Machine-learning estimates, not calculations

Q: What does ML-predicted r2SCAN+rVV10 give for Cmcm Hf3AlN(001) on Im-3m Mo(111)?
A: The interface separation energy is 3.8 J/m².

Q: What does ML-predicted r2SCAN+rVV10 give for LaMg₃(111) [Fm3̄m] grown on TlF(001) [Pbcm] (remark: this method failed a lab check: work of separation)?
A: The interface separation energy is 1.6 J/m².

Task: estimate the ML-predicted r2SCAN+rVV10 result for TiC(100) [Fm3̄m] grown on MoGe₂(001) [Pnma].
Answer: interface separation energy 2.9 J/m²

Q: What does ML-predicted r2SCAN+rVV10 give for HfB₁₂(110) [Fm3̄m] grown on TbZn(110) [Pm3̄m]?
A: The interface separation energy is 3.8 J/m².